Machine-learning estimates, not calculations

monoclinic ZrO2 (space group P21/c), Ga-on-O substitution as a nearest neighbour of Sc on the Zr sublattice
functional: ML-HSE06
binding energy of the neutral pair: 3.08 eV

TiC (space group Fm-3m), Nb on C moving with a neighbouring V_C, rock-salt
functional: surrogate r2SCAN
long-range migration barrier: 4.95 eV

ZnO, +3 state of interstitially diffusing Mo, wurtzite
functional: surrogate r2SCAN
migration enthalpy: 1.21 eV

bulk 2H-MoS2, F on the S sublattice and the Cl-on-S substitution on neighbouring sites
functional: ML-predicted HSE06
remark: shallow levels aren't counted
ε(0/-1) referenced to the valence band edge: 1.39 eV

wurtzite GaN, F_i-Li_i pair
functional: ML-HSE06
remark: shallow levels aren't counted
transition level for +2/0 relative to the VBM: 0.28 eV

β-Ga2O3 (space group C2/m), Na_Ga-H_i pair
functional: ML-estimated HSE06
binding energy (attraction positive) for Na_Ga(-2) + H_i(+1) → Na_Ga–H_i(-1): 1.4 eV

fluorite CeO2, Be atom occupying a Ce site next to P in place of one Ce atom
functional: surrogate HSE06
remark: shallow levels aren't counted
E(+4/+3) − E_VBM: 0.28 eV

diamond cubic Si (space group Fd-3m), first-neighbour pair formed by an extra C atom between lattice sites and one Ni atom in an interstitial position
functional: ML-estimated HSE06
pair binding energy (C_i(-1) + Ni_i(0) → C_i–Ni_i(-1)): 0.92 eV

zinc-blende GaSb, interstitial Ni and substitutional Ga on the Sb site side by side
functional: ML-HSE06
fixed-charge binding energy (q = -1): 0.43 eV

In0.5Ga0.5As, with In and Ga in alternate (001) planes (the real alloy is mostly random), S_As-Y_In complex
functional: estimated HSE06
binding energy (positive if they attract) (S_As(+1) + Y_In(0) → S_As–Y_In(+1)): 0.2 eV

h-BN (space group P63/mmc), Cu_i interstitial beside a Ta_B substitution
functional: estimated HSE06
pair binding energy at total charge -1: 2.74 eV

C (space group Fd-3m), W on C's site next to interstitial Cr
functional: ML-predicted HSE06
remark: shallow levels aren't counted
+3/+2 thermodynamic level below the CBM: 4.62 eV

diamond-cubic Ge, carbon on the germanium site paired with zinc replacing a germanium atom
functional: estimated HSE06
binding energy (positive if they attract) (Fermi level at the conduction band's bottom): 0.4 eV

Al2O3 (space group C2/m), vacancy-mediated C diffusion, θ-phase, on Al's site, paired with a vacancy of Al, charge -2
functional: surrogate r2SCAN
activation energy for migration: 3.23 eV

rutile GeO2, nearest-neighbor pair of a N_O substitution and Be in place of one Ge atom
functional: ML-HSE06
remark: shallow levels aren't counted
charge transition level (+4/+3) below the conduction band minimum: 3.35 eV

zircon (ZrSiO4), nearest-neighbour pair of a single Cu interstitial and Ag substituting for Si
functional: estimated HSE06
remark: shallow levels aren't counted
transition level above valence band (0/-1): 2.37 eV

zinc-blende InP, -2 state of W_In bound to a nearest-neighbour In vacancy
functional: ML-predicted r2SCAN
kinetic barrier to long-range diffusion: 2.11 eV

alpha-quartz SiO2 (space group P3221), lithium at a silicon site paired with a copper atom at an interstitial site
functional: surrogate HSE06
remark: shallow levels aren't counted
ε(+1/0) above the valence band maximum: 2.06 eV

AlN (space group P63mc), C migration by the vacancy mechanism, wurtzite, on N's site, paired with a vacancy of N, charge -2
functional: ML-HSE06
migration enthalpy: 4.83 eV

Hf0.5Zr0.5O2 in hafnia's polar orthorhombic form, with Hf and Zr in alternate (001) planes, Be on Hf's site next to S on O's site
functional: ML-estimated HSE06
binding energy (positive if they attract) (Be_Hf(-2) + S_O(0) → Be_Hf–S_O(-2)): 1.36 eV

bulk 2H-WS2, mobile interstitial Ge in charge state 0
functional: ML-HSE06
migration barrier: 0.83 eV

β-Si3N4, 1NN complex of La on the Si sublattice with substitutional Re on the Si site
functional: ML-HSE06
remark: shallow levels aren't counted
transition level above valence band (+1/0): 1.48 eV

Si2N2O (space group Cmc21), diffusing Sn interstitials [+2], orthorhombic
functional: ML-predicted r2SCAN
migration barrier: 0.94 eV

Cu2O (space group Pn-3m), interstitial Ga atom in the +3 charge state, cuprite
functional: ML-r2SCAN
migration barrier: 0.64 eV

monoclinic HfO2, lutetium atom occupying a hafnium site beside iodine at an oxygen site
functional: estimated HSE06
binding energy associated with I_O(+5) + Lu_Hf(-1) → I_O–Lu_Hf(+4): 1.6 eV

4H-SiC, Sc on Si moving with a neighbouring V_Si with charge +3
functional: ML-predicted r2SCAN
migration energy: 4.13 eV

hexagonal La2O3 (space group P-3m1), Cu substituting for La next to substitutional Mn on the La site
functional: estimated HSE06
remark: shallow levels aren't counted
E(0/-1) − E_VBM: 1.75 eV

ZnSe (space group F-43m), interstitial sulfur diffusion, zinc-blende, charge +2
functional: ML-HSE06
rate-limiting migration barrier: 1.01 eV

rutile SnO2 (space group P42/mnm), Sr_Sn-V_Sn pair
functional: surrogate HSE06
remark: shallow levels aren't counted
position of the -1/-2 level above the VBM: 1.77 eV

tetragonal SrTiO3, sodium atom at an interstitial site beside an iron atom occupying a titanium site
functional: ML-predicted HSE06
binding energy of the +1 complex: 0.16 eV

anatase (TiO2), Al_Ti substitutional defect next to a single Y atom replacing Ti
functional: ML-HSE06
binding energy (positive if they attract) (Al_Ti(0) + Y_Ti(+1) → Al_Ti–Y_Ti(+1)): 0.68 eV

fluorite CaF2, first-neighbour pair formed by an empty Ca lattice site and the Y_Ca substitutional defect
functional: ML-estimated HSE06
remark: shallow levels aren't counted
+1/0 level, VBM-referenced: 1.35 eV